Compound	Functional	Remark	Unrelaxed work of separation [J/m²]
largely disordered Pb on amorphous SiO2	ML-r²SCAN	a learned potential made the glass	0.10
crystalline AlTc on amorphous Al2O3	ML-r²SCAN	a learned potential made the glass	2.06
Al$_{2}$O$_{3}$/ReRh interface	ML-r²SCAN	a learned potential made the glass	1.52
ZrO$_{2}$/crystalline CuIr interface, interfacial oxygen 4.5 nm⁻²	ML-r²SCAN	a learned potential made the glass	2.07
HfO$_{2}$/Pb$_{3}$Cd interface	ML-r²SCAN	a learned potential made the glass	0.32
Al$_{2}$O$_{3}$/crystalline W$_{3}$MoC$_{4}$ interface, interfacial oxygen 7 nm⁻²	ML-r²SCAN	a learned potential made the glass	1.74
HfO$_{2}$/CdTi interface	ML-r²SCAN	a learned potential made the glass	2.07
Ir3Al on amorphous Al2O3 with 7 O/nm² between them	ML-r²SCAN	a learned potential made the glass	2.69
Mg3Sn on amorphous ZrO2 with 2 O/nm² between them	ML-r²SCAN	a learned potential made the glass	2.86
ZrO$_{2}$/crystalline Nb$_{3}$VN$_{4}$ interface	ML-r²SCAN	a learned potential made the glass	2.14
Al$_{2}$O$_{3}$/crystalline Rh interface	ML-r²SCAN	a learned potential made the glass	1.20
HfO$_{2}$/RuY interface	ML-r²SCAN	a learned potential made the glass	3.25
Al$_{2}$O$_{3}$/Ti$_{3}$Os interface, interfacial oxygen 4.5 nm⁻²	ML-r²SCAN	a learned potential made the glass	3.10
Al$_{2}$O$_{3}$/CdNi interface	ML-r²SCAN	a learned potential made the glass	0.61
HfO$_{2}$/Ti$_{3}$Co interface, interfacial oxygen 2 nm⁻²	ML-r²SCAN	a learned potential made the glass	3.93
Al$_{2}$O$_{3}$/largely disordered Zr$_{3}$Ni interface	ML-r²SCAN	a learned potential made the glass	3.95
HfO$_{2}$/Ag$_{3}$V interface	ML-r²SCAN	a learned potential made the glass	0.90
ZrO$_{2}$/AgPb interface	ML-r²SCAN	a learned potential made the glass	0.24
HfO$_{2}$/PdZr interface, interfacial oxygen 4.5 nm⁻²	ML-r²SCAN	a learned potential made the glass	3.86
SiO$_{2}$/Re$_{3}$Tc interface	ML-r²SCAN	a learned potential made the glass	1.46
ZrO$_{2}$/Pt$_{3}$Sb interface	ML-r²SCAN	a learned potential made the glass	0.61
Al$_{2}$O$_{3}$/crystalline NbRu interface, interfacial oxygen 7 nm⁻²	ML-r²SCAN	a learned potential made the glass	2.20
SiO$_{2}$/crystalline MoYN$_{2}$ interface	ML-r²SCAN	a learned potential made the glass	1.59
Al$_{2}$O$_{3}$/largely disordered ReCr interface	ML-r²SCAN	a learned potential made the glass	2.83
ZrO$_{2}$/crystalline AuZr interface, interfacial oxygen 7 nm⁻²	ML-r²SCAN	a learned potential made the glass	4.03
SiO$_{2}$/Sb$_{3}$Si interface	ML-r²SCAN	a learned potential made the glass	0.09
HfO$_{2}$/crystalline Sn$_{3}$HfC$_{4}$ interface, interfacial oxygen 2 nm⁻²	ML-r²SCAN	a learned potential made the glass	2.72
ZrO$_{2}$/crystalline Zr$_{3}$WN$_{4}$ interface, interfacial oxygen 2 nm⁻²	ML-r²SCAN	a learned potential made the glass	4.67
HfNb on amorphous Al2O3	ML-r²SCAN	a learned potential made the glass	3.61
crystalline WAlC2 on amorphous HfO2 with 7 O/nm² between them	ML-r²SCAN	a learned potential made the glass	3.13
Al$_{2}$O$_{3}$/Ca$_{3}$W interface, interfacial oxygen 4.5 nm⁻²	ML-r²SCAN	a learned potential made the glass	2.56
crystalline Ti3BeC4 on amorphous HfO2 with 7 O/nm² between them	ML-r²SCAN	a learned potential made the glass	3.53